Q: What does ML-r2SCAN+rVV10 give for S1 Sr3 Te2 (space group P-3m1, no. 164)?
A: The highest LO phonon frequency at Γ is 236 cm-1.

Task: estimate the ML-r²SCAN result for Hf1 Ru1 Si1 (space group Pnma, no. 62).
Answer: inverse volume compressibility 207 GPa

Q: What does ML-r²SCAN give for As1 Mg1 N1 Th1 (space group R-3m, no. 166)?
A: The vib. free energy (50 K) is 42.9 meV atom⁻¹.

Task: estimate the ML-r²SCAN result for Ca1 Si1 Sr1 (space group Pnma, no. 62).
Answer: vib. free energy (50 K) 27.3 meV atom⁻¹

Q: What does ML-r2SCAN+rVV10 give for Cl4 Fr6 I8 N6 Pu3 (space group P1, no. 1)?
A: The atomic volume is 37.0 Å³/atom.

Task: estimate the ML-r²SCAN result for Cu1 Ge4 K3 (space group Pmmn, no. 59).
Answer: atomisation energy per atom including spin-orbit effects 2.92 eV atom⁻¹

Task: estimate the ML-r²SCAN result for HfIr2Zn (space group P4/mmm).
Answer: volumetric mass density 17.2 g cm⁻³

Task: estimate the ML-r²SCAN result for Mg1 O6 Ta2 (space group P42/mnm, no. 136) (temperature: 300 K).
Answer: heat-capacity-weighted anharmonic phonon linewidth as a percentage of frequency 3.06

Task: estimate the ML-r²SCAN result for Co4 Fe15 Ga1 (space group P4/mmm, no. 123).
Answer: electron spin polarisation at εF -38 %

Task: estimate the ML-r²SCAN result for Pd4 Sn1 V1 (space group C2, no. 5).
Answer: volumetric mass density 10.5 g cm⁻³

Q: What does ML-r2SCAN+rVV10 give for Ca1 Mg1 Te4 (space group Cmce, no. 64)?
A: The predicted electronic band gap Eg with SOC included is 0.24 eV.

Task: estimate the ML-r²SCAN result for Ti4Lu2NO (space group P-3m1).
Answer: absorptive part of the interband relative permittivity at 3 eV 11.4